{"formula": "Pm-3n Mo3Si(111) on C2/m As2Te3(100)", "xc": "ML-r²SCAN+rVV10 with HSE06 band edges", "remark": "this method failed a lab check", "barrier height Φ_Bn [eV]": 0.28}